Task: estimate the ML-r²SCAN and HSE06 result for PtRhF6 [C2].
Answer: sub-bandgap reflectance 0.116